compound  theory  remark  result
(La₂O₃)₀.₂₅(MgO)₀.₃₇₅(SiO₂)₀.₃₇₅ glass  ML-r²SCAN  a learned potential made the glass  predicted energy gap including band tails 4.29 eV
KTaO₃/YₓBi₁₋ₓGaO₃ (x = 0.5) heterojunction, coherently strained to (001)-oriented KTaO₃  an ML model of a dielectric-dependent hybrid+SOC  this method failed a lab check  CBM of Y₀.₅Bi₀.₅GaO₃ relative to KTaO₃ 1.31 eV
GaP/HgₓZn₁₋ₓS (x = 0.1875) heterojunction, coherently strained to (001)-oriented GaAs  ML-HSE06+SOC  this method failed a lab check  VBM of GaP relative to Hg₀.₁₈₇₅Zn₀.₈₁₂₅S 0.81 eV
amorphous SiO2/HfO2 with an oxide layer of 75% Eu and 25% Pr  ML-r²SCAN  a learned potential made the glass; this method failed a lab check; the HfO2 is largely crystalline  ΔVth -0.457 V